Calculated results with some random noise added

Calculations on the Y–Zr complex ($\mathrm{Y_{Hf}}$–$\mathrm{Zr_{Hf}}$) in m-hafnia with approximate HSE06 (remark: the host may rearrange around Y_Hf(+1)) yield a binding energy (positive if they attract) (Y_Hf(+1) + Zr_Hf(0) → Y_Hf–Zr_Hf(+1)) of -0.26 eV.